Wherever a method is named below, the value is a machine-learned estimate of what it would give, not a calculation or measurement. Some random noise has been added.

In this work, the work of separation for SnO$_2$(110) covered first with C at a coverage of 1/2 ML and then with Cu(001) (remark: this method failed a lab check: a work of adhesion's change between two substrates) at the estimated r2SCAN+rVV10 level is about 1.44 J/m^2.
Question: For SrSnO$_3$(001) covered first with 5.4 atoms of Cr per square nanometre and then with Pd(111) (remark: not checked against measurements), what is the relaxed interfacial work of separation in estimated DFT-r2SCAN? Answer: 2.06 J/m^2.
The estimated r2SCAN+rVV10 number for the work of separation of the Sb(0001)/β-gallia-type Al$_2$O$_3$(100) junction incorporating O at 7.2 atoms per nm² (remark: this method failed a lab check: a work of adhesion's change between two substrates) is 0.2 J/m^2.
The estimated r2SCAN+rVV10 functional places the impurity-modified work of separation for a layer of Ag(111) on a substrate of baddeleyite-type ZrO$_2$($\bar{1}$11) with an amount of F equivalent to 0.94 ML sandwiched between them (remark: this method failed a lab check: a work of adhesion's change between two substrates) at about 1.01 J/m^2.
Using estimated DFT-r2SCAN, we find that the relaxed separation work for the In(101)/CeO$_2$(111) interface after the addition of B impurities at 3.4e14 cm⁻² (remark: not checked against measurements) is 0.6 J/m^2.
For SrF$_2$(111) covered first with S at a dose of 1.3e15 cm^-2 and then with Ni(001) (remark: this method failed a lab check: a work of adhesion's change between two substrates), the estimated r2SCAN+rVV10 work of adhesion (energy per area to part the interface into relaxed surfaces, leaving the impurity where the energy is lower) is about 0.52 J/m^2.
We report the estimated DFT-r2SCAN relaxed work of separation (impurity left on the energetically preferred surface) for NiAl(110) on ReB$_2$(10$\bar{1}$0) with 1.0e15 atoms/cm² of B between them (remark: not checked against measurements) as 2.8 J/m^2.
The estimated DFT-r2SCAN work of separation for Ta(110)/Ti$_5$Si$_3$(10$\bar{1}$0) with S at 1.00 monolayer coverage between film and substrate (remark: not checked against measurements) is about 2.17 J/m^2.
Checked the estimated DFT-r2SCAN relaxed interfacial work of separation for the Co(0001)-on-ThO$_2$(111) interface carrying 10.6 S atoms per square nanometre (remark: not checked against measurements) and got 0.1 J/m^2.
Modelling Sb(0001) bonded to NiGe(011) with 1.3e15 Cr atoms per square centimetre in between (remark: not checked against measurements) with estimated DFT-r2SCAN, one finds that the interfacial work of separation is about 1.6 J/m^2.
If you need the interfacial work of separation (both surfaces relaxed, impurity retained by the one that binds it more strongly) for the Rh(001)-on-ScPO$_4$(100) interface carrying a sheet density of 7.9e14 O atoms per cm² (remark: this method failed a lab check: a work of adhesion's change between two substrates), estimated r2SCAN+rVV10 gives 0.8 J/m^2.
We consider an interface holding H at 9.2 atoms per nm² between Mg(0001) and Mo$_2$C(111) (remark: not checked against measurements), for which the estimated DFT-r2SCAN relaxed separation work (lower of the values for leaving the impurity on the film or on the substrate) is 1.97 J/m^2.
With estimated DFT-r2SCAN, the work of separation (relaxed, with the impurity staying on whichever surface gives the lower energy) for an overlayer of Be(0001) on B-terminated NbB$_2$(0001) with F at a dose of 5.2e14 cm^-2 at the buried interface (remark: not checked against measurements) is 1.7 J/m^2.
